Surrogate-model predictions

| Crystal | Space group | System | Method | Remark | Result |
|---|---|---|---|---|---|
| wurtzite GaN | P63mc | Ta_Ga-V_Ga pair | ML-HSE06 | shallow levels aren't counted | transition level above valence band (+2/+1) 0.34 eV |
| HfZrO4 | Pc | nearest-neighbour pair of Li at a site normally held by Zr and F at a site normally held by O, an ordered alloy | surrogate HSE06 | shallow levels aren't counted | energy of the +1/0 transition above the valence band top 0.9 eV |
| fluorite CeO2 | - | complex of B substituting for Ce and substitutional Sr on the Ce sublattice | surrogate HSE06 | - | binding energy associated with B_Ce(+1) + Sr_Ce(-1) → B_Ce–Sr_Ce(0) 1.42 eV |
| zinc-blende AlAs | - | P_As with a neighbouring V_As in charge state -2 | estimated HSE06 | - | rate-limiting migration barrier 2.55 eV |
| zinc-blende BAs | - | Mg-on-B substitution adjacent to the As_B substitutional defect | ML-estimated HSE06 | - | neutral-state association energy 1.72 eV |
| hexagonal La2O3 | - | C on the La site beside an Al atom occupying a La site | ML-estimated HSE06 | - | charge-neutral pair binding energy 0.62 eV |
| zinc-blende GaAs | F-43m | P in place of one Ga atom next to an As atom at an interstitial site | ML-estimated HSE06 | shallow levels aren't counted | 0/-1 thermodynamic level below the CBM 0.24 eV |
| SnO | P4/nmm | interstitial Pd diffusion, tetragonal, charge 0 | surrogate HSE06 | - | kinetic barrier to long-range diffusion 0.73 eV |